Within ML-r²SCAN+rVV10, a-Zn0.81Ga0.19O1.1 (remark: a learned potential made the glass) is found to have a Young's modulus of elasticity of 90 GPa.

Within ML-r²SCAN+rVV10, amorphous Hf63Na17K15P5 oxide (remark: a learned potential made the glass) is found to have a Young's modulus of elasticity of 89 GPa.

Within ML-r²SCAN+rVV10, a-Ta0.45Sr0.36Y0.14Al0.05O1.77 (remark: a learned potential made the glass) is found to have a Young's modulus of elasticity of 76 GPa.

Within ML-r²SCAN+rVV10, amorphous hafnium silicon oxynitride (Si/(Hf+Si) = 0.45, N/(N+O) = 0.1) (remark: a learned potential made the glass) is found to have a Young's modulus of elasticity of 114 GPa.

Within ML-r²SCAN+rVV10, Ti0.62C0.38 metallic glass (ρ = 2.417 g/cm³) (remark: a learned potential made the glass) is found to have a Young's modulus of elasticity of 212 GPa.

a-Zn0.56Ge0.29Zr0.15O1.44 was studied in ML-r²SCAN+rVV10 (remark: a learned potential made the glass), where its Young's modulus of elasticity equals 92 GPa.

Within ML-r²SCAN+rVV10, a-Zn0.64In0.22Ga0.07Sn0.07O1.22 (remark: a learned potential made the glass) is found to have a Young's modulus of elasticity of 101 GPa.

a-Cu-Si (40 at.% Si, balance Cu) was studied in ML-r2SCAN meta-GGA (remark: a learned potential made the glass; the modulus is about 15% above a fully relaxed glass's), where its Young's modulus of elasticity equals 100 GPa.

amorphous silicon zirconium oxynitride (Zr/(Si+Zr) = 0.14, N/(N+O) = 0.29) was studied in ML-r²SCAN+rVV10 (remark: a learned potential made the glass), where its Young's modulus of elasticity equals 112 GPa.

Within ML-r²SCAN+rVV10, a-Ge0.19Te0.35Se0.22S0.24 (remark: a learned potential made the glass) is found to have a Young's modulus of elasticity of 16.4 GPa.

Within ML-r²SCAN+rVV10, a-Al0.77Te0.23O1.61 (remark: a learned potential made the glass) is found to have a Young's modulus of elasticity of 117 GPa.

a-Ge0.69B0.31 (ρ = 1.956 g/cm³) was studied in ML-r²SCAN+rVV10 (remark: a learned potential made the glass), where its Young's modulus of elasticity equals 94 GPa.

amorphous Al33La29Fe26Hf12 oxide was studied in ML-r²SCAN+rVV10 (remark: a learned potential made the glass), where its Young's modulus of elasticity equals 101 GPa.

amorphous Nb45Ta44Y11 oxide was studied in ML-r²SCAN+rVV10 (remark: a learned potential made the glass), where its Young's modulus of elasticity equals 79 GPa.

amorphous Cu63Ni37 oxynitride with 39% N was studied in ML-r²SCAN+rVV10 (remark: a learned potential made the glass), where its Young's modulus of elasticity equals 75 GPa.

Within ML-r²SCAN+rVV10, amorphous hafnium silicon oxynitride (Si/(Hf+Si) = 0.45, N/(N+O) = 0.44) (remark: a learned potential made the glass) is found to have a Young's modulus of elasticity of 149 GPa.

amorphous Ge35Sb14Se30Te21 was studied in ML-r²SCAN+rVV10 (remark: a learned potential made the glass), where its Young's modulus of elasticity equals 26.0 GPa.

Co0.67Hf0.28Nb0.05 metallic glass was studied in ML-r2SCAN meta-GGA (remark: a learned potential made the glass; the modulus is about 15% above a fully relaxed glass's), where its Young's modulus of elasticity equals 134 GPa.

Within ML-r2SCAN meta-GGA, Zr0.84Y0.16 metallic glass (remark: a learned potential made the glass; the modulus is about 15% above a fully relaxed glass's) is found to have a Young's modulus of elasticity of 57 GPa.

amorphous hafnium barium oxynitride (Ba/(Hf+Ba) = 0.22, N/(N+O) = 0.49) was studied in ML-r²SCAN+rVV10 (remark: a learned potential made the glass), where its Young's modulus of elasticity equals 109 GPa.

a-Zr0.92Ba0.08O1.92 was studied in ML-r²SCAN+rVV10 (remark: a learned potential made the glass), where its Young's modulus of elasticity equals 125 GPa.

amorphous Y81B19 oxynitride with 65% N was studied in ML-r²SCAN+rVV10 (remark: a learned potential made the glass), where its Young's modulus of elasticity equals 103 GPa.

Within ML-r²SCAN+rVV10, a-In0.62Zn0.21Ga0.11W0.06O1.48 (remark: a learned potential made the glass) is found to have a Young's modulus of elasticity of 102 GPa.

amorphous zirconium yttrium hafnium oxynitride (Y/(Zr+Y+Hf) = 0.35, Hf/(Zr+Y+Hf) = 0.1, N/(N+O) = 0.36) was studied in ML-r²SCAN+rVV10 (remark: a learned potential made the glass), where its Young's modulus of elasticity equals 133 GPa.

amorphous titanium silicon oxynitride (Si/(Ti+Si) = 0.22, N/(N+O) = 0.23) was studied in ML-r²SCAN+rVV10 (remark: a learned potential made the glass), where its Young's modulus of elasticity equals 133 GPa.

a-In0.4Zn0.32Ga0.15Ge0.13O1.41 was studied in ML-r²SCAN+rVV10 (remark: a learned potential made the glass), where its Young's modulus of elasticity equals 99 GPa.

glassy Ga$_{2}$O$_{3}$-doped SiO$_{2}$ (7.5 mol% Ga$_{2}$O$_{3}$) was studied in ML-r²SCAN+rVV10 (remark: a learned potential made the glass), where its Young's modulus of elasticity equals 65 GPa.

a-Si0.18Se0.26S0.56 was studied in ML-r²SCAN+rVV10 (remark: a learned potential made the glass), where its Young's modulus of elasticity equals 10.6 GPa.

glassy Ta$_{2}$O$_{5}$-doped SiO$_{2}$ (4.7 mol% Ta$_{2}$O$_{5}$) was studied in ML-r²SCAN+rVV10 (remark: a learned potential made the glass), where its Young's modulus of elasticity equals 67 GPa.

amorphous silicon aluminum oxynitride (Al/(Si+Al) = 0.33, N/(N+O) = 0.38) was studied in ML-r²SCAN+rVV10 (remark: a learned potential made the glass), where its Young's modulus of elasticity equals 154 GPa.

a-In0.75Zn0.18Ga0.07Ox was studied in ML-r²SCAN+rVV10 (remark: a learned potential made the glass), where its Young's modulus of elasticity equals 107 GPa.

a-Sb0.29Te0.71 was studied in ML-r²SCAN+rVV10 (remark: a learned potential made the glass), where its Young's modulus of elasticity equals 20.8 GPa.